* KNb6Se8 (Cmme): ML-PBEsol estimated band gap 0.0 eV
* Hf5RuRh4 (P4/mmm): ML-r²SCAN estimated band gap 0.0 eV
* CsCeS2F (P2_1/m): ML-r2SCAN+rVV10 estimated band gap 1.4 eV
* Mg2ZrGeN4 (Cc): ML-r²SCAN estimated band gap 2.4 eV